Neural-network predictions for materials that may not exist:

- hexagonal LuCd₃P₃ (#194): ML-HSE06, of the electrons alone, at long wavelengths refractive index 3.28